Estimated by a model fitted to DFT

1. argutite (germanium(IV) oxide), Cl replacing O neighboring vanadium at an interstitial site: ML-estimated DFT-HSE06 binding energy (positive if they attract) (Fermi level at the valence band's top) -1.06 eV
2. HfZrO4 (Pc), nearest-neighbor pair of a potassium atom at an interstitial site and substitutional gallium on the zirconium sublattice, an ordered alloy: estimated HSE06 association energy for Ga_Zr(-1) + K_i(-1) → Ga_Zr–K_i(-2) 1.07 eV
3. zinc-blende GaP (F-43m), 1NN complex of one Al atom in place of a host Ga atom with substitutional Be on the Ga site: ML-predicted HSE06 neutral binding energy 0.01 eV
4. β-Si3N4, C_Si substitution paired with lutetium replacing a silicon atom: estimated HSE06 binding energy (positive if they attract) (between neutral defects) 1.51 eV